Learned estimates of DFT results for materials that may not exist:

| formula | symmetry | functional | predicted E_gap [eV] |
|---|---|---|---|
| SrCuTe2Se4 | No. 121 | ML-r2SCAN+rVV10 | 0.00 |